Learned estimates of DFT results for possibly hypothetical materials:

crystal	space group	method	estimated ∂E_g/∂(ln V) [eV]
Ca5TaN5	Cm	ML-DFT (r2SCAN)	-0.5
AgSbP2S6	P2/c	ML-r2SCAN+rVV10	1.6